Learned estimates of DFT results for real and hypothetical materials (not simulated directly):

amorphous InSiSbTe (atomic ratio In:Si:Sb:Te = 56:9:8:27) was studied in ML-r2SCAN+rVV10 (remark: a learned potential made the glass), where its mass density (ρ) equals 5.99 g/cc.
Within ML-r2SCAN+rVV10, amorphous Mo59Al36Zr5 oxide (remark: a learned potential made the glass) is found to have a mass density (ρ) of 4.32 g/cc.